Estimated by a model fitted to DFT

Compound & Symmetry & Case & Theory & Remark & Result \\
\hline
α-aluminum(III) oxide & - & nearest-neighbor Zn_Al–Cr_i pair & ML-predicted HSE06 & shallow levels aren't counted & (+/0) thermodynamic transition level below the conduction band edge 4.11 eV \\
BN & F-43m & O on N's site next to interstitial Mn & ML-predicted HSE06 & shallow levels aren't counted & (2+/+) thermodynamic transition level below the conduction band edge 3.08 eV \\
gallium monoarsenide & - & nearest-neighbor Ca_Ga–Cu_Ga pair & estimated HSE06 & shallow levels aren't counted & (0/-) thermodynamic transition level below the conduction band edge 1.25 eV \\